TiSc2Se2S3 (R3m, rhombohedral) was studied in an ML model of an optimally tuned hybrid with spin-orbit coupling, where its estimated band gap equals 0.98 eV. Within ML-DFT (r2SCAN), an Ir3Mo/zirconia gate stack, with 2 O/nm² at the interface (remark: a learned potential made the glass) is found to have a unrelaxed work of separation of 2.74 J/m². Within ML-r2SCAN+rVV10 with HSE06 band edges, Pd(111) on HfSiO4(100) (zircon structure) is found to have an electron barrier of 3.30 eV. a film of Ag2BaSnSe4(010) (I222) on yttrium tantalate (001) (P2/c), fit 2 was studied in ML-r2SCAN+rVV10 with HSE06 band edges, where its valence offset (film less substrate) equals 3.72 eV.